Surrogate-model predictions

ML-predicted r²SCAN+rVV10 predicts that P-3m1 Ba5Ta4O15(0001) on Pnnm FeAs2(001) has an ideal work of separation of 0.96 J/m2. ML-predicted r²SCAN+rVV10 gives Ga(010) on B-ended ReB2(0001) (rhenium diboride structure) (remark: this method has passed no lab check, and failed one on pairs that react) an ideal work of separation of 1.67 J/m2. ML-predicted r²SCAN+rVV10 gives cubic NiAl(110) grown on cubic ZrO2(111) (remark: this method failed a lab check: work of separation) an ideal work of separation of 0.91 J/m2. ML-predicted r²SCAN+rVV10 gives monoclinic Ba2ZnO3(001) grown on cubic ZnSe(100) an ideal work of separation of 0.98 J/m2. ML-predicted r²SCAN+rVV10 gives I41/amd HfSiO4(110) on C2/m In2Ge2O7(110) an ideal work of separation of 1.77 J/m2. ML-predicted r²SCAN+rVV10 predicts that hexagonal Ti(10-10) grown on cubic La(111) has an ideal work of separation of 2.7 J/m2. ML-predicted r²SCAN+rVV10 predicts that orthorhombic ZrPtGe(101) grown on cubic ScS(100) has an ideal work of separation of 1.67 J/m2. ML-predicted r²SCAN+rVV10 gives full-Heusler Co2FeAl(111) grown on orthorhombic NiGe(101) an ideal work of separation of 4.06 J/m2. ML-predicted r²SCAN+rVV10 gives a film of Ca(001) on aluminium diboride-structured YB2(10−11) (remark: this method has passed no lab check, and failed one on pairs that react) an ideal work of separation of 1.71 J/m2. ML-predicted r²SCAN+rVV10 gives tetragonal Fe2B(001) grown on cubic Sc2O3(100) (remark: this method failed a lab check: work of separation) an ideal work of separation of 1.37 J/m2. ML-predicted r²SCAN+rVV10 predicts that tetragonal PdHg(101) grown on monoclinic As2Te3(001) (remark: this method failed a lab check: work of separation) has an ideal work of separation of 0.87 J/m2. ML-predicted r²SCAN+rVV10 predicts that Pm-3m MgAu(111) on Cmce P(010) (remark: this method failed a lab check: work of separation) has an ideal work of separation of 0.88 J/m2. ML-predicted r²SCAN+rVV10 predicts that cubic RuAl(111) grown on monoclinic Ta2O5(100) (remark: this method failed a lab check: work of separation) has an ideal work of separation of 1.89 J/m2. ML-predicted r²SCAN+rVV10 predicts that tetragonal Mo3B2(100) grown on cubic CsPbF3(110) (remark: this method failed a lab check: work of separation) has an ideal work of separation of 1.18 J/m2. ML-predicted r²SCAN+rVV10 gives orthorhombic NiSi(011) grown on cubic HoTl(110) an ideal work of separation of 2.8 J/m2. ML-predicted r²SCAN+rVV10 gives cubic Ir(110) grown on trigonal Ge2Sb2Te5(0001) (remark: this method failed a lab check: work of separation) an ideal work of separation of 2.13 J/m2.